Compound  Symmetry  Functional  Predicted band gap [eV]
Y24Al7WO48  P1  ML-r2SCAN meta-GGA  1.26
trigonal Cr₆Fe₂S₁₁Yb  P3̄m1, no. 164  ML-r2SCAN meta-GGA  0.00
tetragonal Hf₉In₂Sc  P4/mmm, no. 123  ML-r2SCAN meta-GGA  0.00
LaThCo4  R3m  ML-r2SCAN meta-GGA  0.00